Surrogate-model predictions

compound  functional  remark  work of separation [J/m²]
hexagonal Ti(10-11) on cubic SrMg(110)  ML-r²SCAN+rVV10  -  1.98
tetragonal Nb4O5(201) on cubic Li2S(111)  ML-r²SCAN+rVV10  this method failed a lab check: work of separation  0.89
chalcopyrite-type CuPN2(101) on trirutile ZnSb2O6(100)  ML-r²SCAN+rVV10  -  1.33
hexagonal Nb2AlC(0001) on hexagonal LaGa2(0001)  ML-r²SCAN+rVV10  -  3.74
R-3m Ca2PI(0001) on Fd-3m Si(111)  ML-r²SCAN+rVV10  -  0.63
cubic Yb(100) on cubic Mg2Si(110)  ML-r²SCAN+rVV10  this method failed a lab check: work of separation  1.62
spinel MgSc2S4(100) on cubic RbI(100)  ML-r²SCAN+rVV10  -  0.36
Pm-3n W(110) on I41md NbAs(001)  ML-r²SCAN+rVV10  -  4.96